Machine-learning estimates, not calculations

compound; theory; remark; result
Pbam Ru5Si3(110) on P-4m2 InGaP2(100) [zincblende (110)]; surrogate r²SCAN+rVV10; this method failed a lab check: work of separation; work of separation (WoS) 2.89 J/m^2
Pt(111) on BeAl2O4(100); surrogate r²SCAN+rVV10; this method failed a lab check: a work of adhesion's change between two substrates; interfacial cleavage energy 1.54 J/m^2
I4/m Ti4O5(001) on F-43m BAs(110); surrogate r²SCAN+rVV10; this method failed a lab check: work of separation; work of separation (WoS) 1.77 J/m^2
YNiSb(110) grown on ZnTe(110); surrogate r²SCAN+rVV10; -; work of separation (WoS) 1.61 J/m^2
Fm-3m TaN(100) on Cmcm Fe3Al2Si4(001); surrogate r²SCAN+rVV10; -; work of separation (WoS) 3.15 J/m^2
HfIr3(111) grown on WS2(0001); surrogate r²SCAN+rVV10; this method failed a lab check: work of separation; work of separation (WoS) 1.64 J/m^2
Cr2AlC(0001) grown on trigonal SiO2(10-11); surrogate r²SCAN+rVV10; this method failed a lab check: work of separation; work of separation (WoS) 2.67 J/m^2
Pm-3m VTc(110) on P6/mmm LaZn5(10-10); surrogate r²SCAN+rVV10; -; work of separation (WoS) 3.5 J/m^2
Ta2N(10-10) grown on Ac(100); surrogate r²SCAN+rVV10; -; work of separation (WoS) 2.92 J/m^2
Ta(110) on Ti-terminated PbTiO3(100); surrogate r²SCAN+rVV10; this method failed a lab check: a work of adhesion's change between two substrates; interfacial cleavage energy 2.69 J/m^2
P4/mmm CuAu(101) on Fm-3m KH(110); surrogate r²SCAN+rVV10; this method failed a lab check: work of separation; work of separation (WoS) 0.93 J/m^2
Ti3Al(10-10) grown on Sc3InN(100); surrogate r²SCAN+rVV10; -; work of separation (WoS) 3.09 J/m^2
NbAs(101) grown on SrBi2O4(100); surrogate r²SCAN+rVV10; this method failed a lab check: work of separation; work of separation (WoS) 0.65 J/m^2
Fd-3m NdPt2(110) on C2/c Ta6S(10-1); surrogate r²SCAN+rVV10; -; work of separation (WoS) 3.75 J/m^2
Im-3m Nb(110) on Cmcm TiSi2(010); surrogate r²SCAN+rVV10; -; work of separation (WoS) 4.49 J/m^2
Zr5Ge3(10-10) grown on PrPt2(100); surrogate r²SCAN+rVV10; -; work of separation (WoS) 3.45 J/m^2